Estimated by a model fitted to DFT

## ZrO2, Co interstitial in the +2 charge state, monoclinic
surrogate r2SCAN results
rate-limiting migration barrier: 3.17 eV

## monoclinic HfO2, Fe_i defect and the In-on-Hf substitution side by side
ML-estimated HSE06 results
charge-neutral pair binding energy: 3.56 eV